Approximate values from a learned model (not calculations)

ML-r2SCAN with HSE06 band edges predicts that Zr substituting for Sr in As1 F1 Sr1 Zn1 (space group P4/nmm) (remark: further charges may be stable) has a trap depth E_c − E_t (-/0) of 0.0 eV. ML-r2SCAN shifted to the HSE06 gap predicts that Ca1 Co1 O4 Y1 (space group P-62m) has a lowest photon energy with direct absorption coefficient α_dir ≥ 10 μm⁻¹ of 3.9 eV. ML-r2SCAN meta-GGA predicts that Zr6PI15 (space group Im-3m) has a gap to the next-higher conduction band of 0.0 eV. ML-HSE06 hybrid DFT gives Tl2MgSnTe4 (space group I-42m) an estimated direct band gap with SOC of 0.8 eV. ML-r2SCAN+rVV10 gives Bi4 Ge1 Sc1 (space group P4/nmm) an atomisation energy per atom of 3.2 eV/atom. ML-r2SCAN+rVV10 gives Dy1 Li1 Te2 (space group R-3m) a hole effective mass in the ab plane of 0.8 m_0. ML-HSE06 + spin-orbit coupling gives the junction between germanium and Al₀.₂₅Ga₀.₇₅P₀.₁₈₇₅Sb₀.₈₁₂₅ on a (001) Si₀.₀₃₁₂₅Ge₀.₈₄₃₇₅Sn₀.₁₂₅ substrate an estimated bandgap of Al₀.₂₅Ga₀.₇₅P₀.₁₈₇₅Sb₀.₈₁₂₅ of 1.0 eV. ML-r2SCAN+rVV10 predicts that CaAgZnCl5 (space group C2/c) has an electron DOS effective mass of 0.4 m_0. ML-r2SCAN meta-GGA gives O8 Rh1 V3 (space group P-1) an estimated direct band gap deformation potential ∂E_g,dir/∂ln V of 1.4 eV. ML-r2SCAN+U gives Bi1 Co1 O5 P1 (space group P2₁/c) (temp. 300 K) a median mean free path Λ of thermal energy carriers of 30 nm. ML-r2SCAN meta-GGA predicts that Sc3 Zr1 (space group P6₃/mmc) has an elastic constant C44 of 35 GPa. ML-r2SCAN+rVV10 gives a CuAu (101) coating on yttrium tantalate (−111) (remark: this method failed a lab check) a W_ad (capped at 2γ_metal) of 0.7 J m⁻².